Surrogate-model predictions

Calculations on orthorhombic ZrGe2 (010) on hexagonal Ti (10-10) with ML-predicted r²SCAN+rVV10 yield a work of separation of 4.1 J/m². With ML-predicted r²SCAN+rVV10, we obtain for P42/mnm IrO2(100) on I41/a BaMoO4(112) (remark: this method failed a lab check: work of separation) a work of separation of 1.1 J/m². Calculations on fcc Au (100) on cubic TiPtSn (110) with ML-predicted r²SCAN+rVV10 (remark: this method failed a lab check: work of separation) yield a work of separation of 2.8 J/m². Calculations on cubic Fe (100) on monoclinic TiO (201) with ML-predicted r²SCAN+rVV10 yield a work of separation of 3.4 J/m². Calculations on hexagonal LiPd (0001) on cubic NiAl (110) with ML-predicted r²SCAN+rVV10 yield a work of separation of 3.2 J/m². Calculations on β-Mo2N (001) on chalcopyrite MgGeAs2 (001) with ML-predicted r²SCAN+rVV10 (remark: this method failed a lab check: work of separation) yield a work of separation of 2.4 J/m². With ML-predicted r²SCAN+rVV10, we obtain for fcc Cu (111) on trigonal Rb2PtC2 (10-10) (remark: this method failed a lab check: work of separation) a work of separation of 0.5 J/m². Calculations on the ZrO2 (001) (baddeleyite structure)–Sr (111) interface with ML-predicted r²SCAN+rVV10 (remark: this method failed a lab check: a work of adhesion's change between two substrates) yield a work of separation of 1.4 J/m². With ML-predicted r²SCAN+rVV10, we obtain for Ti(0001) on NiGe(011) (MnP structure) (remark: this method has passed no lab check, and failed one on pairs that react) a work of separation of 3.8 J/m². Calculations on Im-3m Na(111) on Fm-3m NaBr(100) with ML-predicted r²SCAN+rVV10 (remark: this method failed a lab check: work of separation) yield a work of separation of 0.2 J/m². Calculations on tetragonal CoPt (100) on cubic ScAl3 (110) with ML-predicted r²SCAN+rVV10 yield a work of separation of 4 J/m². Calculations on I4/mcm CuAl2(110) on Fm-3m PaN(111) with ML-predicted r²SCAN+rVV10 yield a work of separation of 3 J/m². Calculations on the PbO (001) (litharge structure)–Sc (0001) interface with ML-predicted r²SCAN+rVV10 (remark: this method failed a lab check: a work of adhesion's change between two substrates) yield a work of separation of 0.9 J/m². With ML-predicted r²SCAN+rVV10, we obtain for orthorhombic Pd7Se4 (010) on cubic CaO (100) (remark: this method failed a lab check: work of separation) a work of separation of 1.1 J/m². With ML-predicted r²SCAN+rVV10, we obtain for P63/mmc Tl(10-10) on P63mc CdSe(11-20) (remark: this method failed a lab check: work of separation) a work of separation of 0.4 J/m². With ML-predicted r²SCAN+rVV10, we obtain for monoclinic Co2Al9 (001) on PbFCl-type NdSF (001) (remark: this method failed a lab check: work of separation) a work of separation of 1.3 J/m². Calculations on monoclinic Co2Al9 (101) on cubic GeTe (110) with ML-predicted r²SCAN+rVV10 (remark: this method failed a lab check: work of separation) yield a work of separation of 1.7 J/m². With ML-predicted r²SCAN+rVV10, we obtain for zircon-type NbBO4 (110) on monoclinic Ta2O5 (110) a work of separation of 0.8 J/m². With ML-predicted r²SCAN+rVV10, we obtain for cubic ZrRu (100) on C49 ZrSi2 (021) a work of separation of 4.3 J/m². Calculations on orthorhombic Ta5B6 (010) on hexagonal BaAg5 (11-21) with ML-predicted r²SCAN+rVV10 yield a work of separation of 2.9 J/m². Calculations on P42/mnm TaO2(100) on P213 PtAl(100) with ML-predicted r²SCAN+rVV10 yield a work of separation of 1.6 J/m². With ML-predicted r²SCAN+rVV10, we obtain for marcasite-type NiSb2 (010) on β-Ba2TiO4 (10-1) (remark: this method failed a lab check: work of separation) a work of separation of 0.8 J/m². Calculations on P-3m1 CaMg2N2(10-11) on Pnma BaI2(001) with ML-predicted r²SCAN+rVV10 yield a work of separation of 0.4 J/m². With ML-predicted r²SCAN+rVV10, we obtain for body-centered tetragonal In (110) on monoclinic PbTi3O7 (101) (remark: this method failed a lab check: work of separation) a work of separation of 0.6 J/m².